A fitted model's guesses for known or invented materials

ML-r2SCAN+rVV10 with HSE06 band edges run on GaAl4Sb5 (Imm2), Bi on Sb's site, in the growth that favours it most (remark: further charges may be stable) finished: formation energy with the Fermi level at midgap = 0.49 eV
ML-HSE06 hybrid DFT run on trigonal Li₆O₄ (No. 164) finished: predicted band gap Eg = 4.77 eV
ML-r2SCAN+rVV10 with HSE06 band edges run on film of WC(101̄0) on AlN(112̄0) (remark: this method failed a lab check) finished: barrier height ΦBn = 2.63 eV
ML-HSE06 + spin-orbit coupling run on In₀.₂₅Al₀.₀₆₂₅Ga₀.₆₈₇₅P/In₀.₅₆₂₅Al₀.₂₅Ga₀.₁₈₇₅As₀.₀₆₂₅P₀.₉₃₇₅ on a (001) AlAs₀.₆₂₅P₀.₃₇₅ substrate (remark: this method failed a lab check) finished: barrier height for electrons going from In₀.₂₅Al₀.₀₆₂₅Ga₀.₆₈₇₅P to In₀.₅₆₂₅Al₀.₂₅Ga₀.₁₈₇₅As₀.₀₆₂₅P₀.₉₃₇₅ = -0.03 eV
ML-r2SCAN+rVV10 run on Mg(0001)/1L-PdS₂ finished: work per unit area to rigidly separate the interface = 2.99 J m⁻²
ML-r2SCAN meta-GGA run on MnTiTe2 (Pbcn), (010) surface finished: E_surf = 0.34 J m⁻²
ML-r2SCAN meta-GGA run on CuGa7Pt8O28 (P1), (01-1) surface finished: E_surf = 1.21 J m⁻²
ML-r2SCAN meta-GGA run on rhombohedral Hf₅Al₂N₃ (No. 166), neutral missing aluminum atom, in the aluminum-rich limit finished: E_f = 3.31 eV
ML-r2SCAN meta-GGA run on face-centered cubic platinum, gallium dissolved at low concentration finished: enthalpy of dissolution of the solute from its elemental form = -1.84 eV
ML-r2SCAN meta-GGA run on tetragonal AgHf (No. 129), silver–hafnium anti-site defect pair, charge: 0 finished: swap energy ΔE_swap for two nearby atoms = 2.10 eV
ML-r2SCAN+rVV10 run on amorphous Si₂₇.₄Y₈.₃B₄O₃₄.₄N₂₅.₉ (remark: a learned potential made the glass) finished: Young's modulus = 123 GPa
ML-r2SCAN meta-GGA run on trigonal WCo₃N₄ (No. 164) finished: incompressibility = 179 GPa
ML-r2SCAN+rVV10 run on hexagonal bismuth orthoborate (No. 182) finished: incompressibility = 95 GPa
ML-HSE06 hybrid DFT run on hexagonal Ca₃IrS₃N₃ (No. 176), (0001) facet, from the bulk band edges finished: E_vac − E_VBM = 5.01 eV
ML-r2SCAN meta-GGA run on Al₃Y in contact with HfO₂ (remark: a learned potential made the glass; this method failed a lab check) finished: effective work function (EWF) = 3.42 eV
ML-r2SCAN meta-GGA run on rhombohedral AlInPd (No. 166), (022̄1) facet finished: workfunction = 4.25 eV
ML-r2SCAN meta-GGA run on monoclinic Mn₆ScRb₃TeS₁₂ (No. 6) finished: predicted band gap Eg = 0.06 eV
ML-HSE06 hybrid DFT run on tetragonal SrGe₂PtO₅ (No. 127) finished: high-frequency relative permittivity = 4.11
ML-HSE06 hybrid DFT run on orthorhombic SrNaKSiS₄ (No. 24) finished: predicted band gap Eg = 4.11 eV
ML-r2SCAN+rVV10 run on Zn(0001)/1L-Bi₂Te₃ finished: work per unit area to rigidly separate the interface = 0.45 J m⁻²
ML-r2SCAN meta-GGA run on orthorhombic HgAgSI (No. 33) finished: shear modulus = 6.5 GPa
ML-HSE06 hybrid DFT run on HgSnF6 (P-1) finished: high-frequency relative permittivity = 2.40
ML-r2SCAN meta-GGA run on cubic tantalum (No. 229), ruthenium dissolved at low concentration finished: enthalpy of dissolution of the solute from its elemental form = -1.34 eV
ML-HSE06 hybrid DFT run on monoclinic zinc metasilicate (No. 15), substitutional palladium on the zinc site (remark: further charges may be stable) finished: (0/−1) CTL above the VBM = 4.52 eV
ML-r2SCAN+rVV10 run on cubic Cr₂IrLi (No. 225), (110) facet finished: E_surf = 2.16 J m⁻²
ML-r2SCAN+D3 run on amorphous Ge15Se45Te40 (remark: a learned potential made the glass) finished: energy of formation = -0.01 eV/atom
ML-r2SCAN meta-GGA run on Ba2Cu3Pd2O9 (Immm) finished: formation enthalpy = -1.23 eV/atom
ML-r2SCAN+rVV10 run on RbAg3Te2 (C2/m), (001) surface finished: E_vac − E_VBM = 2.63 eV
ML-HSE06 hybrid DFT run on cubic Mg₂NF (No. 227), (100) facet, from the bulk band edges finished: E_vac − E_VBM = 4.70 eV
ML-r2SCAN+rVV10 run on La4Th12SiP3S12 (P1) finished: shear modulus = 45.5 GPa
ML-r2SCAN+rVV10 run on NaN₃(011̄2)/AlGa₃N₄(010) [wurtzite (11-20)] (remark: this method failed a lab check) finished: work of separation = 0.66 J m⁻²
ML-r2SCAN meta-GGA run on BaCaAsF (P4/nmm), (001) surface finished: E_vac − E_VBM = 2.80 eV